These calculated values have been blurred a little, so none is exact.

For substitutional Ga on Ge or Si sites at the Si0.5Ge0.5/Ge(001) interface (impurity sheet density 1.55×10¹⁴ cm⁻²) (remark: the alloy is an ordered stand-in), the approximate DFT-r2SCAN E(solute at interface) − E(solute in bulk Si0.5Ge0.5) is -0.22 eV.
For the E(solute at interface) − E(solute in bulk In0.5Al0.5As) for a substitutional Se impurity (As or P site) at the In0.5Al0.5As/InP(001) interface (impurity sheet density 0.72×10¹⁴ cm⁻²), the approximate DFT-r2SCAN value is about 0.0 eV.
For Si in place of Ga or In at the interface of In0.5Ga0.5P on GaAs(001) (1.56×10¹⁴ per cm²), the E(solute at interface) − E(solute in bulk In0.5Ga0.5P) expected from approximate DFT-r2SCAN is 0.2 eV.
According to approximate DFT-r2SCAN, the E_seg (from bulk Si) for the Si0.5Ge0.5/Si(001) heterojunction with Li incorporated interstitially at the interface (impurity sheet density 1.69×10¹⁴ cm⁻²) (remark: the alloy is an ordered stand-in) equals -0.1 eV.
Approximate DFT-r2SCAN puts the E_seg (from bulk Si) for substitutional As on Ge or Si sites at the Si0.5Ge0.5/Si(001) interface (impurity sheet density 1.69×10¹⁴ cm⁻²) (remark: the alloy is an ordered stand-in) at about 0.02 eV.
This section concerns the Si0.5Ge0.5/Si(111) heterojunction with Li incorporated interstitially at the interface (impurity sheet density 1.95×10¹⁴ cm⁻²) (remark: the alloy is an ordered stand-in), whose E_seg (from bulk Si) in approximate DFT-r2SCAN is -0.06 eV.
If you need the E_seg (from bulk Si) for Mg in place of Si at the interface of GaP on Si(001) (1.69×10¹⁴ per cm²), approximate DFT-r2SCAN gives -1.36 eV.
The entry for substitutional Mg on Ge or Si sites at the Si0.5Ge0.5/Si(111) interface (impurity sheet density 0.65×10¹⁴ cm⁻²) (remark: the alloy is an ordered stand-in) records the approximate DFT-r2SCAN E_seg (from bulk Si) as -0.5 eV.
With approximate DFT-HSE06, the E_seg (from bulk Si) for Sb in place of Si at the interface of GaP on Si(001) (1.69×10¹⁴ per cm²) is about 0.00 eV.
Modelling Te in place of As or P at the interface of In0.5Al0.5As on InP(001) (1.43×10¹⁴ per cm²) with approximate DFT-r2SCAN, one finds that the E(solute at interface) − E(solute in bulk In0.5Al0.5As) is -0.1 eV.
Approximate DFT-HSE06 puts the E_seg (from bulk Si) for Be in place of Si at the interface of GaP on Si(001) (1.69×10¹⁴ per cm²) at -1.25 eV.
